Approximate values from a learned model for real and hypothetical materials

When tetragonal Cu2IrSi (P4/mmm, No. 123) is calculated with ML-r2SCAN, the interband ε2 (0.5 eV) is 26.4.